* Cs3Sc3PaSe8 (cesium scandium protactinium selenide) in #166, Sc(Cs) center: ML-r2SCAN+rVV10 with HSE06 band edges (remark: further charges may be stable) (0/+) CTL above the VBM 1.41 eV
* ZnAlON in #26, S(N) center: ML-HSE06 (remark: further charges may be stable) (0/+) CTL above the VBM 3.45 eV
* Li2CaGeO4 in #121, As(Li) center: ML-DD-RSH-CAM (remark: further charges may be stable) (0/+) CTL above the VBM 5.62 eV
* Ba2ZnN2 (barium zinc nitride) in #139, vanadium substitutional on N: ML-HSE06 (remark: further charges may be stable) (0/+) CTL above the VBM 1.14 eV
* ordered Ba0.5Sr0.5O in #62, V(Sr) center: ML-r2SCAN with HSE06 band edges (remark: further charges may be stable) (0/+) CTL above the VBM 0.38 eV
* AgCuAl2S4 in I-42m, Mg on Cu's site: ML-r2SCAN with HSE06 band edges (remark: further charges may be stable) (0/+) CTL above the VBM 2.48 eV
* K2Sc2Sn4S9 (potassium scandium tin sulfide) in #12, S(K) center: ML-r2SCAN+rVV10 with HSE06 band edges (remark: further charges may be stable) (0/+) CTL above the VBM 0.28 eV
* wurtzite-stannite Cu2HgSiS4, Al(Si) center: ML-HSE06 (remark: further charges may be stable) (0/+) CTL above the VBM 0.01 eV
* CsErS2 in R-3m, Er on Cs's site: ML-r2SCAN with HSE06 band edges (remark: further charges may be stable; 4f levels left out) (0/+) CTL above the VBM 2.83 eV
* Zn2InSbN4 in #31, Sn(In) center: ML-DD-RSH-CAM (remark: further charges may be stable) (0/+) CTL above the VBM 1.55 eV
* SrTiN2 (strontium titanium nitride) in #129, O(N) center: ML-HSE06 (remark: further charges may be stable) (0/+) CTL above the VBM 1.99 eV
* B6As in Cmcm, interstitial As: ML-r2SCAN with HSE06 band edges (remark: further charges may be stable) (0/+) CTL above the VBM 1.72 eV
* Mg3N2 in Ia-3, Ni on Mg's site: ML-HSE06 (remark: further charges may be stable) (0/+) CTL above the VBM 0.82 eV
* Hg3CdS4 in I-42m, Sm on Hg's site: ML-DD-RSH-CAM (remark: further charges may be stable; 4f levels left out) (0/+) CTL above the VBM 1.05 eV
* AlV3O9 (aluminum vanadium oxide) in #15, Fe(V) center: ML-HSE06 (remark: further charges may be stable) (0/+) CTL above the VBM 0.82 eV
* Ag3BS3 in #161, V(B) center: ML-r2SCAN+rVV10 with HSE06 band edges (remark: further charges may be stable) (0/+) CTL above the VBM 0.33 eV
* Pb2Gd2O7 pyrochlore, V(O) center: ML-DD-RSH-CAM (remark: further charges may be stable) (0/+) CTL above the VBM 2.49 eV
* La2S3 (lanthanum sulfide) in #70, V(S) center: ML-DD-RSH-CAM (remark: further charges may be stable) (0/+) CTL above the VBM 3.17 eV
* CaGeO3 in C2/c, interstitial O: ML-r2SCAN with HSE06 band edges (remark: further charges may be stable) (0/+) CTL above the VBM 1.10 eV
* Y2S3 in Pnma, Zr on Y's site: ML-r2SCAN with HSE06 band edges (remark: further charges may be stable) (0/+) CTL above the VBM 1.41 eV
* Ag2BeSiSe4 in #82, P(Si) center: ML-r2SCAN with HSE06 band edges (remark: further charges may be stable) (0/+) CTL above the VBM 1.55 eV
* YSi3N5 in #19, vanadium substitutional on Y: ML-HSE06 (remark: further charges may be stable) (0/+) CTL above the VBM 0.72 eV
* NbAg₃S₄ in P4̄3m, No. 215, Ho at the Ag position: ML-HSE06 (remark: further charges may be stable; 4f levels left out) (0/+) CTL above the VBM 1.19 eV
* SbAsO4 in P21/m, Te on Sb's site: ML-DD-RSH-CAM (remark: further charges may be stable) (0/+) CTL above the VBM 3.65 eV
* Sc2(CN2)3 in #167, Cr(Sc) center: ML-r2SCAN with HSE06 band edges (remark: further charges may be stable) (0/+) CTL above the VBM 0.90 eV
* Ba2SnO4 (barium tin oxide) in #64, O(i) center: ML-HSE06 (remark: further charges may be stable) (0/+) CTL above the VBM 0.86 eV
* BiVO4 in I41/a, Mo on V's site: ML-HSE06 (remark: further charges may be stable) (0/+) CTL above the VBM 2.71 eV
* Ba2Ge in Pnma, Sb on Ge's site: ML-HSE06 (remark: further charges may be stable) (0/+) CTL above the VBM 0.31 eV
* Ag4CuI5 (silver copper iodide) in #7, I(i) center: ML-r2SCAN+rVV10 with HSE06 band edges (remark: further charges may be stable) (0/+) CTL above the VBM 0.54 eV
* Zr3Sn2Se8 (zirconium tin selenide) in #12, In(Sn) center: ML-r2SCAN+rVV10 with HSE06 band edges (remark: further charges may be stable) (0/+) CTL above the VBM 0.43 eV
* SrAl2Sb2O7 in #148, Nb(Sb) center: ML-DD-RSH-CAM (remark: further charges may be stable) (0/+) CTL above the VBM 3.69 eV
* AlN (aluminum nitride) in #186, Si(Al) center: ML-PBE0 (remark: further charges may be stable) (0/+) CTL above the VBM 5.78 eV